Task: estimate the ML-DFT (r2SCAN) result for the interface between V3Ir and Si(110), with segregated Ge.
Answer: interface energy 0.7 J/m²

Task: estimate the ML-RPBE result for rhombohedral Bi2Ge4Se7 (10-14) in R-3m.
Answer: adsorption energy of O by RPBE 1.1 eV

Q: What does ML-r2SCAN+rVV10 give for Cu2GaAlS4 in I-4 (at 300 K)?
A: The isotopically pure lattice thermal conductivity is 9 W/(m K).

Task: estimate the ML-r2SCAN+rVV10 result for monoclinic W3HfCs2O12 in C2.
Answer: shear modulus 54 GPa

Q: What does ML-r2SCAN+rVV10 give for Pd2O(MnO4) in P222?
A: The formation energy is -1.0 eV per atom.

Task: estimate the ML-r2SCAN+rVV10 result for the Si-terminated Ti3SiC2(0001) (312 MAX type)/Ni(001) interface (remark: this method failed a lab check).
Answer: work of separation 4.8 J/m²

Task: estimate the ML-HSE06 + SOC result for the junction between Ga0.5625In0.4375As and Al0.75Ga0.25As0.375Sb0.625, strained to InP (001) (remark: this method failed a lab check).
Answer: electron barrier from the first layer into the second 1.0 eV

Q: What does ML-DFT (r2SCAN) give for CsNdU2O8 in C2/c?
A: The shear modulus is 44 GPa.

Q: What does ML-r2SCAN+rVV10 give for the Mg-terminated KMgF3(001) (cubic perovskite type)/Bi(0001) interface (remark: this method failed a lab check)?
A: The work of separation is 0.2 J/m².

Task: estimate the ML-DFT (r2SCAN) result for WNi4 on Si(110), with segregated Pt.
Answer: interface energy -0.7 J/m²

Task: estimate the ML-DFT (r2SCAN) result for Mg3NiNb2O9 in P2/m.
Answer: electronic permittivity 4.4

Q: What does ML-DFT (r2SCAN) give for the interface between Ir2P and Cd2SeTe(001)?
A: The interface energy is 1.0 J/m².